Estimates, from a fitted model

Columns: ML-estimated Debye temperature [kelvin]; ML-estimated point of fusion [K]; ML-estimated Vickers hardness [GPa]
Ba₃CuPtO₆, 300 1739 6.3
HfNb₉As₇, 370 2171 7.0
B₃Ge₇, 420 913 9
Fe₃SiIr (#198), 360 1512 9
B₂LaOs₃, 330 2493 14
Rh0.0075Ni0.0425ZrTe3, 190 1405 1.7
Cr0.99Mn0.01, 610 2130 5.6
Zr₃AlAgS₈, 290 1520 4.3
NaIn₃Sb₂O₂, 190 1047 2.5
YSn3Pt (I4mm), 210 1354 3.0
KTiTe₂, 190 1340 1.7
Sr3ZrSb5, 220 1578 2.8
IrErGe (#62), 290 2086 6.0
Au₀.₂Pd₀.₈Te₂, 200 981 1.9
ZrAg₂, 270 1462 1.9
CaMgCu₄, 300 1004 4.5
Nb0.87Ti0.13, 270 2319 1.6
LaCuAs₂, 280 1473 3.2
LaP₃Tl, 240 1231 4.0
Fe₅P₁.₈B₁.₂, 490 1487 11
LaBi12Os4, 170 1105 2.4
SrGeP2, 290 1369 5.8
CrO2I2, 200 1011 3.6
LuSb3Pb, 160 1039 2.3